Estimates from a network trained on simulations (not simulated directly).

junction between Si and Sn₀.₀₃₁₂₅Ge₀.₉₆₈₇₅ (substrate: Si(001))
functional: ML-HSE06+SOC
remark: this method failed a lab check
Ev(Si) - Ev(Ge₀.₉₆₈₇₅Sn₀.₀₃₁₂₅): -1.1 eV

N₂Re₂TiW₂ (No. 11)
functional: ML-PBEsol
modulus of rigidity: 190 GPa

GdBiO4 (P21/c)
functional: ML-r²SCAN
predicted band gap Eg: 1.3 eV

AlAs₄CdGaSi (No. 113), arsenic–aluminum anti-site defect pair, charge: 0
functional: ML-r²SCAN
formation energy of a pair of neighbouring anti-site defects: 2.2 eV